## SrRu2Si2 (I4/mmm), (001) surface
ML-r²SCAN results
surface formation energy: 1.10 J/m2

## Sc<sub>3</sub>Lu<sub>2</sub>O<sub>7</sub>(131) surface (C2/m)
ML-r²SCAN results
surface formation energy: 1.28 J/m2